Estimates, from a fitted model

Columns: ML-estimated in-plane lattice constant [Å]; ML-estimated formation enthalpy [eV/atom]; ML-estimated bulk modulus [GPa]; ML-estimated average atomic volume [Å^3]
Rh1.22Te1.14Mo0.86 (P-3m1, no. 164) 6.24 -0.32 105 18.67
Mn0.58Fe0.3287Ni0.058Ga0.3333 (P63/mmc) 6.4 -0.19 116 12.91
Cs2RbNiF6 (Fm-3m, no. 225) 8.8 -2.66 31.1 19.12
EuMnGe (P-6m2, no. 187) 4.29 -0.55 49.6 22.6
Ba2GaPd3 (P63/mmc, no. 194) 5.87 -0.70 58 23.6
GdCu4Sn (F-43m, no. 216) 6.9 -0.32 101 15.96
Mn0.44Zn0.56GeO3 (R-3) 6.9 -1.97 128 11.63
Ca3LiY (P63/mmc, no. 194) 8.3 -0.03 21.8 37.2